These calculated values have been blurred a little, so none is exact

formula; space group; system; theory; remark; result
HfSiO4; I41/amd; Al on Si's site next to N on O's site; approximate HSE06; -; binding energy (E_F at the CBM, positive if bound) -0.9 eV
hexagonal gallium mononitride; -; P–Fe defect pair (PN–FeGa); approximate HSE06; -; binding energy ((Fe_Ga-P_N)^{•} from Fe_Ga^{×} + P_N^{•}, positive if bound) 0.65 eV
elemental silicon-I; -; Se–In defect pair (SeSi–InSi); approximate HSE06; -; binding energy (neutral pair from neutral constituents, positive if bound) 0.65 eV
hexagonal boron nitride; -; C–Al defect pair (CN–AlB); approximate HSE06; -; binding energy ((Al_B-C_N)^{•} from Al_B^{×} + C_N^{•}, positive if bound) 0.51 eV
baddeleyite-type hafnium(IV) oxide; -; Li–Zr defect pair (Li_i–Zr_Hf); approximate HSE06; some electrons of Zr_Hf–Li_i(0) may be the host's own; binding energy (neutral pair from neutral constituents, positive if bound) 0.79 eV
carbon (C); No. 227; Sn–As defect pair (SnC–AsC); approximate HSE06; As_C–Sn_C(0) may not be converged; binding energy (neutral pair from neutral constituents, positive if bound) -1.93 eV
alpha-quartz germanium(IV) oxide; -; H–Si defect pair (H_i–Si_Ge); approximate HSE06; "the host may rearrange around Si_Ge–H_i(-1); the host may rearrange around H_i(-1)"; binding energy (E_F at the CBM, positive if bound) -0.1 eV
zinc-blende aluminium arsenide; No. 216; Te–Te defect pair (TeAs–TeAs); approximate HSE06; the host may rearrange around Te_As–Te_As(0); binding energy ((Te_As-Te_As)^{×} from Te_As^{•} + Te_As^{•} + 2 e⁻, positive if bound) 0.32 eV
monoclinic gallium sesquioxide; -; S–Be defect pair (SO–BeGa); approximate HSE06; -; binding energy ((Be_Ga-S_O)′ from Be_Ga′ + S_O^{×}, positive if bound) 0.26 eV
zinc-blende gallium monophosphide; -; S–O defect pair (SP–OP); approximate HSE06; -; binding energy ((O_P-S_P)^{••} from O_P^{•} + S_P^{•}, positive if bound) 0.03 eV
2H-aluminium nitride; -; O–Ga defect pair (ON–GaAl); approximate HSE06; -; binding energy ((Ga_Al-O_N)^{•} from Ga_Al^{×} + O_N^{•}, positive if bound) 0.24 eV
theta-aluminum(III) oxide; -; F–F defect pair (FO–FO); approximate HSE06; -; binding energy ((F_O-F_O)^{••} from F_O^{•} + F_O^{•}, positive if bound) -0.29 eV